Rough figures, taken from calculations and perturbed at random

Task: estimate the approximate hybrid DFT (HSE06) result for C on Si's site next to Pt on Si's site in diamond cubic Si [Fd-3m].
Answer: (0/-) thermodynamic transition level above the valence band edge 1.19 eV

Task: estimate the approximate hybrid DFT (HSE06) result for Al on Hf's site next to a vacancy of O in monoclinic HfO2 [P21/c].
Answer: (0/-) thermodynamic transition level above the valence band edge 4.75 eV

Task: estimate the approximate hybrid DFT (HSE06) result for N on O's site next to Y on Zr's site in monoclinic ZrO2 [P21/c].
Answer: (3+/+) thermodynamic transition level above the valence band edge 1.61 eV

Task: estimate the approximate hybrid DFT (HSE06) result for an O interstitial in corundum (aluminium oxide).
Answer: (+/0) thermodynamic transition level above the valence band edge 1.41 eV

Q: What does approximate hybrid DFT (HSE06) give for a pair made of Sn replacing Ga and a Ga vacancy defect in wurtzite gallium mononitride [P6<sub>3</sub>mc]?
A: The (+/0) thermodynamic transition level above the valence band edge is 1.32 eV.

Task: estimate the approximate hybrid DFT (HSE06) result for a pair made of Sn replacing In and an In vacancy defect in cubic indium monophosphide [F-43m] (remark: Sn_In–v_In(0) can rearrange into a lower defect; Sn_In–v_In can rearrange into a lower defect).
Answer: (0/-) thermodynamic transition level above the valence band edge 0.49 eV